Formula & Space group & Theory & Drude plasma energy (maximum over directions) [eV] \\
\hline
AlAuLaSr & #99 & ML-r²SCAN & 3.95 \\